Approximate values: calculated results with some random noise added.

In approximate HSE, the (0/-) charge transition level below the CBM associated with an Al–Ge defect pair (Al_Zr–Ge_Zr) in baddeleyite (ZrO₂) is 4.4 eV.
Within approximate HSE, the metastable (2-/3-) charge transition level below the CBM for Nb on Zr's site next to a vacancy of Zr in monoclinic ZrO2 (P21/c) comes to 3.38 eV.
This section concerns Sn for Si in plane 3 (site 1, with 4 Si as neighbours) at a contact of amorphous Ti0.50Si0.50 on Si, sample 11, whose bulk-to-site segregation energy in approximate r2SCAN (VASP, relaxed) is -0.03 eV.
The metastable (6+/5+) charge transition level above the VBM for C on O's site next to interstitial Cu in monoclinic HfO2 (P21/c) (remark: C_O–Cu_i(+5) may not be converged; a level of C_O–Cu_i may be missing), according to approximate HSE, is 1.2 eV.
Our approximate r2SCAN+rVV10 with HSE06 band edges estimate of the valence-band offset (Si₃N₄ minus GeSb₂Te₄) for the silicon nitride (10-10) (P6₃/m)/GST124(0001) (R-3m) interface is about -1.7 eV.
The approximate r2SCAN+rVV10 with HSE06 band edges value of the conduction-band offset (MgBe₂N₂ minus Li₂O) for the MgBe₂N₂(0001) (P-3m1)/lithium oxide (111) (Fm-3m) interface is -0.91 eV.
Checked the approximate r2SCAN+rVV10 with HSE06 band edges conduction-band offset (TaRuSb minus ZnSnSb₂) for F-43m TaRuSb(110) on I-42d ZnSnSb2(110) and got 1.2 eV.
Approximate HSE | a Na–vacancy defect pair (Na_Sr–V_Sr) in tetragonal SrTiO₃ (remark: sensitive to the host's soft mode; the perfect host can distort, which the reference lacks; the host may rearrange around Na_Sr–v_Sr(0); the host may rearrange around v_Sr(0)) | association energy (neutral pair from neutral constituents, positive means attraction) | 0.68 eV
For a system consisting of La migration by the interstitial mechanism in CdTe (F-43m, zinc-blende, charge +3) (remark: The lowest form's or the saddle's largest moves, in the smaller cell and then in HSE06, add up to over 0.8 Å, so HSE06's value is less sure), the approximate HSE energy barrier for three-dimensional migration is about 1.35 eV.
For the association energy (Fermi level in the middle of the gap, positive means attraction) of an oxygen divacancy (V_O–V_O) in rhombohedral LaAlO₃ (No. 167), approximate HSE yields about -0.3 eV.
Going by approximate HSE, the (2+/+) charge transition level below the CBM for substitutional Mg on the Al site (Mg_Al) in rhombohedral LaAlO₃ should be about 4.9 eV.
Evaluating the migration barrier in the (-1 0 2) plane for Snᵢ migration in HfO₂ (No. 14, monoclinic, q = +4) with approximate HSE gives 2.3 eV.
Approximate r2SCAN with HSE06 band edges hole Schottky barrier for palladium monosilicide deposited on cadmium sulfide (10-10) (remark: this method failed a lab check: a barrier's change between two contacts on one III–V crystal; this method failed a lab check: a barrier's change between two nitrides or other such compounds on Si or Ge): 1.57 eV.
